Approximate values from a learned model for materials that may not exist (not simulated directly):

[ML-r²SCAN] triclinic Mn13S2 (P-1, No. 2), (01-1) face: work function = 3.92 eV
[an ML model of a dielectric-dependent hybrid+SOC] KNbO3/SrZrO3 heterojunction, strained to Sr0.5Ca0.5SnO3 (001) (remark: this method failed a lab check): electron barrier from the first layer into the second = 2.52 eV
[ML-r2SCAN+rVV10] Y3Ge4 (001) on a LuPd (111) substrate (remark: this method failed a lab check): work of separation = 2.60 J/m²
[ML-r2SCAN with HSE06's shift] amorphous Ge68Hf32 oxide (remark: a learned potential made the glass; this method failed a lab check): estimated Tauc gap = 4.90 eV
[ML-r2SCAN+rVV10 with HSE06 band edges] NaBr (100)/Si (111): valence offset (film less substrate) = -3.31 eV
[ML-r2SCAN and r2SCAN+rVV10] rhombohedral Ge14Te21Au2F3 (R3, No. 146): electronic permittivity = 12.0
[ML-r²SCAN] non-crystalline 72.4SnO2–10.9Ga2O3–12.6SiO2–4Al2O3 (mol%) (remark: a learned potential made the glass): static dielectric constant = 12.6
[ML-r2SCAN+rVV10 with HSE06 band edges] NaGa3Te5 (R32), Sb on Te's site, in the growth that favours it most (remark: further charges may be stable): formation energy with Fermi level in mid gap = 0.76 eV
[ML-r²SCAN] TlCoSnO4 (Pmmn), (010) surface: adsorption energy of O by r2SCAN = 3.58 eV
[ML-r2SCAN+D3] amorphous Ge27Si8Ga2Te63 (remark: a learned potential made the glass): formation energy = 0.04 eV/atom
[ML-r2SCAN+rVV10] LaZrSb (Pnma): bulk modulus = 73 GPa
[ML-r²SCAN] Ca2GaN (P21/m): energy of formation = -0.78 eV/atom